Estimates for ideal, clean interfaces

| crystal | method | remark | work of separation [J/m²] |
|---|---|---|---|
| trigonal CaMg$_{2}$As$_{2}$(0001) covered by tetragonal FeGa$_{3}$(111) | estimated r2SCAN+rVV10 | - | 1.21 |
| trigonal BaZnO$_{2}$(10-10) covered by cubic K$_{2}$SnCl$_{6}$(111) | estimated r2SCAN+rVV10 | - | 0.55 |
| cubic InP(110) covered by tetragonal CoGa$_{3}$(100) | estimated r2SCAN+rVV10 | this method failed a lab check: work of separation | 1.47 |
| tetragonal YPO$_{4}$(110) covered by α-BaCu$_{2}$Se$_{2}$(001) | estimated r2SCAN+rVV10 | - | 0.61 |